At the ML-r2SCAN+rVV10 with HSE06 band edges level, the Rb2S3(010)/FeSi(100) heterojunction, coincidence cell 3 shows a band offset VBM(Rb2S3) − VBM(FeSi) of -0.75 eV.

At the ML-r2SCAN level, Ga2WN4 (space group Cc, #9) shows a total (electronic + ionic) dielectric constant of 11.4.

According to an ML model of the study of adsorption in HSE06+D4 (starting from r2SCAN's structures), the (001) surface of SrCr2O4 (space group P21/m, #11) has a HSE06-D4 Ead of N of 1.41 eV.

At the ML-r2SCAN level, strontium metaborate (space group C2/c, #15) shows a shear modulus of elasticity of 37.3 GPa.

According to ML-HSE06, a nickel-for-zinc substitution (Ni_{Zn}) in ordered ZnTe0.5Se0.5 (space group I-42d, #122) (remark: further charges may be stable) has a (0/−) thermodynamic transition level above the valence band edge of 1.39 eV.

According to ML-r2SCAN+rVV10, the (100) surface of AgInSn2Sb4 (space group I-4, #82) has a γ_surf of 0.61 J/m2.

According to ML-HSE06, La3Ta3SiAg22S25 (space group Cm, #8) has an estimated energy gap of 2.00 eV.

At the ML-HSE06 level, LaHf7O16 (space group C2, #5) shows a formation enthalpy of -3.54 eV/atom.

According to ML-r2SCAN, the (130) surface of Mo8RuZn (space group C2/m, #12) has a γ_surf of 2.90 J/m2.

According to ML-r2SCAN+rVV10, Tl4H7Cl3O5Se (space group P1, #1) has an effective mass of electrons of 0.78 m_0.

According to ML-r2SCAN+rVV10 with HSE06 band edges, monolayer MoSi2N4 on Sb(0001) (remark: this method failed a lab check) has a Schottky barrier Φn of 0.59 eV.

At the ML model of a learned potential level, a-Si40As9Se6S45 (at.%) shows a dens. of 2.16 g/cm3.

According to ML-r2SCAN, a-ZrO2 covered by Sr3Cd (remark: a learned potential made the glass) has an unrelaxed interfacial separation energy per unit area of 2.94 J/m2.

At the ML-r2SCAN level, HfTiNiRh (space group F-43m, #216) shows a shear modulus of elasticity of 30.3 GPa.

At the ML-r2SCAN+rVV10 level, CdBe4Te5 (space group I-4m2) (temperature: 300) shows a direction-averaged phonon thermal conductivity of the isotopically pure crystal at 300 K from the Boltzmann transport equation with r2SCAN of 12.3 W/(m·K).

At the ML-r2SCAN+rVV10 level, the 1L-BiOCl/Mo(111) interface shows an unrelaxed separation energy per unit area of 0.76 J/m2.